Estimated by a model fitted to DFT

ML-r²SCAN+rVV10 predicts that the CoSi₂(110) (Fm3̄m)/Ti₅Si₃(101̄0) (P6₃/mcm) interface has a work of separation of 4.4 J/m².

ML-r²SCAN+rVV10 predicts that P213 PdGa(110) on Pnma NiSi(001) has a work of separation of 3.2 J/m².